Output of a DFT surrogate for known or invented materials (not first-principles results).

Compound  Method  Intergranular segregation free energy [eV]
Ta impurity in Ni at T = 800 K  ML-r²SCAN  -0.50